Estimated by a model fitted to DFT

monoclinic hafnia (P2<sub>1</sub>/c), complex of fluorine at the oxygen position and phosphorus at the oxygen position
functional: estimated hybrid DFT (HSE06)
remark: shallow levels aren't counted
(+8/+6) defect level above the top of the valence band: 0.92 eV

zincblende indium phosphide (F-43m), complex of fluorine at the phosphorus position and oxygen at the phosphorus position
functional: ML-hybrid DFT (HSE06)
remark: shallow levels aren't counted
(+3/+2) defect level above the top of the valence band: 0.49 eV

zincblende gallium arsenide, complex of a gallium-on-arsenic antisite and yttrium at the gallium position
functional: estimated hybrid DFT (HSE06)
complex binding energy (Ga<sub>As</sub><sup>+1</sup> + Y<sub>Ga</sub><sup>0</sup> → (Ga<sub>As</sub>–Y<sub>Ga</sub>)<sup>+1</sup>, > 0 is attractive): 0.35 eV

ordered Hf<sub>0.5</sub>Zr<sub>0.5</sub>O<sub>2</sub> (Pc), complex of silver at the zirconium position and cobalt in an interstitial position, ordered alloy
functional: surrogate hybrid DFT (HSE06)
complex binding energy (Ag<sub>Zr</sub><sup>-3</sup> + Co<sub>i</sub><sup>+2</sup> → (Ag<sub>Zr</sub>–Co<sub>i</sub>)<sup>-1</sup>, > 0 is attractive): 1.77 eV

alpha-quartz germania, complex of beryllium at the germanium position and silicon at the germanium position
functional: ML-predicted hybrid DFT (HSE06)
complex binding energy (Be<sub>Ge</sub><sup>-1</sup> + Si<sub>Ge</sub><sup>0</sup> → (Be<sub>Ge</sub>–Si<sub>Ge</sub>)<sup>-1</sup>, > 0 is attractive): 0.14 eV

4H-silicon carbide, Sn<sub>i</sub> migration, +4 charge state
functional: ML-predicted DFT (r2SCAN)
migration barrier: 3.59 eV

m-zirconium dioxide, complex of calcium at the zirconium position and indium at the zirconium position
functional: ML-estimated hybrid DFT (HSE06)
complex binding energy (Ca<sub>Zr</sub><sup>0</sup> + In<sub>Zr</sub><sup>-1</sup> → (Ca<sub>Zr</sub>–In<sub>Zr</sub>)<sup>-1</sup>, > 0 is attractive): 0.57 eV

rutile (titanium dioxide), complex of scandium at the titanium position and chlorine in an interstitial position
functional: estimated hybrid DFT (HSE06)
complex binding energy (Sc<sub>Ti</sub><sup>-1</sup> + Cl<sub>i</sub><sup>+1</sup> → (Sc<sub>Ti</sub>–Cl<sub>i</sub>)<sup>0</sup>, > 0 is attractive): 0.23 eV